Estimates, from a fitted model

# ML-estimated band gap [eV]; ML-estimated Debye characteristic temperature [K]; ML-estimated formation enthalpy [eV/atom]; ML-estimated volume per atom [Å³/atom]; ML-estimated thermal conductivity [W/(m K)]
Cd2.8Zn0.2P2: 0.78 230 -0.22 23 2.11
Be2KBBr2O3: 7.14 320 -2.46 18.1 2.76
Sc3In0.5Er1.5Al3O12 [Ia-3d, cubic]: 5.51 620 -3.61 11.0 3.66
AgGa3Sb2Te2: 0.59 220 -0.27 29 2.20
Pb2InS5Sb: 1.54 200 -0.49 25 0.70
Y2Na0.255Li0.045O2.92 [C2/m]: 6.09 480 -3.71 14.0 3.32
Cs2KInBr6: 3.54 130 -1.73 37 0.483
Rb5K6B11O22: 5.81 300 -2.53 15.0 1.79
CrNa3Se3: 1.49 220 -1.04 24 1.11
Na2Cd(SnSe3)2: 2.12 160 -0.70 29 0.88
WY2Se3O12 [P-1, triclinic]: 3.81 330 -2.10 13.3 1.58
Ca2FePO6: 2.31 590 -2.83 11.2 4.41
InS1.2Se0.8: 1.81 210 -0.56 24 1.34
Ca2Te12As7: 0.70 190 -0.35 29 0.93
P1.6As0.4Te3: 0.97 160 0.01 29 1.07
Co3P2H16O16: 3.73 490 -1.37 8.3 1.93